Estimates, from a fitted model

Columns: ML-estimated point of fusion [K]; ML-estimated formation energy [eV/atom]
Gd6SnPt2 (Immm) | 1615, -0.87
Tl3SbO4 | 890, -1.10
ErSb2 | 1532, -0.79
Br2In | 545, -0.94
La12Fe2O21 | 2183, -3.46
Cs4BaW2Br14 | 852, -1.50
Cu6Ba | 1126, -0.02
Na3P2 | 949, -0.52
Gd3Ho5O12 | 2555, -3.86
Hf5Si3 | 2824, -0.85
Mo3In | 2049, 0.04
Br3La4NS3 | 1515, -2.38
Br9Cd3Yb | 803, -1.35
YZr | 1683, -0.08
CsPb | 756, -0.34
NdSi8Rh3 | 1708, -0.61
Ni4Se | 1281, -0.12
InCl3 | 681, -1.40
Na2SiCO5 | 1038, -2.35
Al2Se5 | 974, -0.75
CeIn2Fe2 | 1322, -0.22